Estimates, from a fitted model

Columns: ML-estimated high-frequency dielectric constant; ML-estimated formation enthalpy [eV per atom]; ML-estimated bandgap [eV]; ML-estimated volume per atom [Å³]
YB$_{4.602}$S$_{1.298}$ 7.4 -0.80 1.85 11.13
Zn$_{4}$Sb$_{2}$O$_{9}$ 3.74 -1.8 3.47 11.39
SrCu3Se4O12 3.64 -1.2 2.82 14.10
PAuO$_{4}$ 3.49 -1.5 2.65 14.07
Na$_{4}$Pr$_{3}$Ir$_{5}$O$_{15}$ 6.7 -1.9 0.39 12.53
NaTl3Te5 14.6 -0.34 0.48 32.6
As$_{2}$S$_{4}$Ge$_{2}$Se (space group R$\bar{3}$m) 10.2 -0.29 1.84 23.5
LaY2CoO6 4.51 -3.2 2.03 12.96